Machine-learning estimates for known or invented materials (not simulated directly):

compound  symmetry  theory  formation energy per atom including spin-orbit coupling [eV/atom]
Hf4Mg6Al3Zn3Ir2  Pm  ML-r2SCAN  -0.3